Approximate values from a learned model for materials that may not exist (not first-principles results):

1. cubic Pd6Rh8Ir8Ge7 (#225), (110) surface: ML-DFT (r2SCAN) γ_surf 1.9 J/m²
2. tetragonal CaTaIr2 (#139), (101) surface: ML-DFT (r2SCAN) γ_surf 1.6 J/m²
3. orthorhombic SrCu2Se2 (#70), (111) surface: ML-DFT (r2SCAN) γ_surf 0.4 J/m²
4. monoclinic Th2TiO6 (#15), (20-1) surface: ML-DFT (r2SCAN) γ_surf 1.0 J/m²
5. orthorhombic Na5BaTiVS8 (#18), (001) surface: ML-r²SCAN+rVV10 γ_surf 0.4 J/m²
6. orthorhombic BaBe2FeBi2P3 (#57), (001) surface: ML-r²SCAN+rVV10 γ_surf 0.5 J/m²
7. monoclinic NiSi2Sb (#12), (101) surface: ML-r²SCAN+rVV10 γ_surf 0.9 J/m²
8. cubic Sr7LaO8 (#225), (110) surface: ML-DFT (r2SCAN) γ_surf 0.7 J/m²
9. rhombohedral NiPtRhIrO6 (#146), (01-12) surface: ML-DFT (r2SCAN) γ_surf 1.6 J/m²
10. BaSn4As10 (P6322), (21-30) surface: ML-DFT (r2SCAN) γ_surf 0.5 J/m²
11. monoclinic InAlSi2C2N2 (#6), (010) surface: ML-DFT (r2SCAN) γ_surf 2.1 J/m²
12. rhombohedral KTlB2Br8 (#148), (0001) surface: ML-r²SCAN+rVV10 γ_surf 0.1 J/m²
13. cubic Mn2TiSb (#225), (110) surface: ML-DFT (r2SCAN) γ_surf 1.0 J/m²
14. cubic LaPd2Pb (#225), (111) surface: ML-DFT (r2SCAN) γ_surf 0.9 J/m²
15. orthorhombic NaMgSb (#61), (010) surface: ML-DFT (r2SCAN) γ_surf 0.5 J/m²
16. hexagonal LuPd2B (#180), (0001) surface: ML-DFT (r2SCAN) γ_surf 1.8 J/m²